Values estimated by a neural network for real and hypothetical materials:

When the Pnma LaGaO3(110)/Fm-3m LaMg3(111) interface is calculated with ML-r²SCAN+rVV10 (remark: this method failed a lab check), the separation work is 2.44 J/m2.

We ran ML-r²SCAN+rVV10 with HSE06 band edges on Ti on the Al site in CdAlSbS (R3m, No. 160) (remark: further charges may be stable) and found that its trap level Et − Ev (0/−1) is 1.10 eV.